Machine-learning estimates for possibly hypothetical materials:

ML-r2SCAN run on crystalline Hf3ScN4 electrode on a-HfSiO4 (remark: a learned potential made the glass; this method failed a lab check) finished: effective work function = 4.36 eV
ML-RPBE run on (20-1) Nb5As2Te2 surface (#12) finished: RPBE adsorption energy of O = -0.56 eV
ML-r²SCAN with HSE06 band edges run on Mg3CdO4 (#8), Cl on the O site, under the most favorable growth conditions for the defect (remark: further charges may be stable) finished: ΔHf (EF = E_VBM + Eg/2) = 0.07 eV
ML-r2SCAN run on (102) Ni3AuMg surface (#11) finished: electron work function = 4.35 eV